Al0.4375Ga0.5625P0.3125Sb0.6875/AlAs0.4375Sb0.5625 on GaSb(110); ML-HSE06 with spin–orbit coupling (remark: this method failed a lab check); electron barrier from the first layer into the second: 0.22 eV
GaN (000-1) with a Ru2B3 overlayer; ML-r2SCAN with HSE06 band edges (remark: this method failed a lab check); electron barrier: 0.54 eV